Compound & Functional & Interfacial energy [J m-2] \\
\hline
VRh$_3$ deposited on H-terminated diamond(111) & ML-r²SCAN & 1.31 \\